ML estimates for materials that may not exist (not first-principles results).

| formula | symmetry | system | method | remark | result |
|---|---|---|---|---|---|
| Cu3Au(111)–CaTiO3(001) (orthorhombic perovskite type) interface | - | - | ML-r2SCAN+rVV10 with HSE06 band edges | - | electron barrier height 0.36 eV |
| SiP2O7NH3 | P3 | (10-11) surface, from the bulk band edges | ML-HSE06 | - | VBM depth below vacuum 9.51 eV |
| Te0.83Al0.17 glass | - | - | ML-r2SCAN+D3 | a learned potential made the glass | predicted band gap Eg excluding band-tail states 0.97 eV |
| Zr0.85Si0.15Ox glass | - | - | ML-r2SCAN+rVV10 | a learned potential made the glass | E 128 GPa |
| RbHoS2(10-14) grown on NdGa2(10-11) | - | - | ML-r2SCAN+rVV10 | this method failed a lab check | work per unit area to separate the interface into two free surfaces 0.89 J/m^2 |
| Ag3Sn on α-Ga2O3(0001) | - | - | ML-r2SCAN with HSE06 band edges | this method failed a lab check | electron barrier height 1.61 eV |
| CaGd2MgAlSi3O11N | F222 | - | ML-HSE06 | - | predicted electronic band gap 4.08 eV |
| TiRe/Cd2SeTe(001) | - | - | ML-r²SCAN | - | interface energy per unit area 0.26 J/m^2 |
| crystalline TaN gate electrode on a-ZrO2, interfacial oxygen 7 nm⁻² | - | - | ML-r²SCAN | a learned potential made the glass | rigid work of separation 3.88 J/m^2 |
| Mg7Ga29Ni2As28Se10 | R3m | - | ML-HSE06 | - | predicted electronic band gap 0.83 eV |
| ordered Sc0.25Al0.75N | Cm | Mg-on-Al substitution, growth conditions giving the lowest defect formation energy | ML-r2SCAN with HSE06 band edges | further charges may be stable | defect formation energy at mid-gap 0.26 eV |
| In0.5625Al0.1875Ga0.25As–Al0.5Ga0.5As0.9375Sb0.0625 heterointerface grown on InP(001) | - | - | ML-HSE06 + SOC | this method failed a lab check | Ec(second layer) - Ec(first layer) 0.54 eV |
| DySi13Ge2C8 | P1 | - | ML-r²SCAN | - | ion-clamped dielectric constant 11.0 |
| Ti2CrRh5 | Pbam | (010) surface | ML-r²SCAN | - | work function 4.34 eV |
| ThZrSi2Te9 | P21/c | - | ML-r2SCAN+rVV10 | - | electron effective mass 0.92 m₀ |
| Gd3Si5/In2AsP(110) | - | - | ML-r2SCAN with HSE06 band edges | this method failed a lab check; 4f levels left out | electron barrier height -0.21 eV |
| TlVTeO6 | P312 | (0001) surface, from the bulk band edges | ML-r²SCAN | - | VBM depth below vacuum 5.59 eV |
| Ir(001) on YTaO4(−111) (M′-fergusonite structure) | - | - | ML-r2SCAN+rVV10 | this method failed a lab check | reversible work per unit area to separate the interface into two free surfaces 1.44 J/m^2 |
| Fe6YbZnAu4 | P6422 | (11-21) surface | ML-RPBE | - | energy of hydrogen adsorption with the revised Perdew–Burke–Ernzerhof (RPBE) functional -0.47 eV |
| K2CdO2 | P21/c | (010) surface, from the bulk band edges | ML-HSE06 | - | VBM depth below vacuum 4.02 eV |
| C18H22N8O2S2 | P-4m2 | - | ML-r2SCAN+rVV10 | - | hole effective mass 8.1 m₀ |
| In0.375Ga0.625As/In0.25Ga0.75As0.6875P0.3125 on GaAs(001) | - | - | ML-HSE06 + SOC | this method failed a lab check | Ev(first layer) - Ev(second layer) 0.23 eV |
| a-Ti0.9Al0.1N1.3/4H-SiC gate stack | - | - | ML-r2SCAN with hybrid band edges | a learned potential made the glass; this method failed a lab check | electron barrier height -0.75 eV |
| Li4ZrO4 | Cmcm | - | ML-r²SCAN | - | Tr(κL)/3 of the isotopically pure material at room temperature (BTE, r2SCAN functional) 6.5 W/(m·K) |